ML estimates for real and hypothetical materials:

Calculations on the PbGeO3/SrxPb1−xZrO3 (x = 0.5) heterojunction, coherently strained to (001)-oriented Ba0.5Pb0.5Hf0.25Sn0.75O3 with an ML model of a dielectric-dependent hybrid+SOC (remark: this method failed a lab check) yield a valence band discontinuity ΔEv (positive if higher in PbGeO3) of -0.12 eV. Calculations on the YTaPbB3(10-11) surface (No. 187) with ML-r2SCAN yield a surface energy of 1.48 J/m^2. With ML-r²SCAN+rVV10 with HSE06 band edges, we obtain for the tetragonal LiOH(001)/orthorhombic MgB4(100) heterointerface a valence band discontinuity ΔEv (positive if higher in LiOH) of -5.03 eV. Calculations on NaBa2LaSe4 (No. 44) with ML-r²SCAN+rVV10 yield a hole effective mass mh* of 1.13 m₀.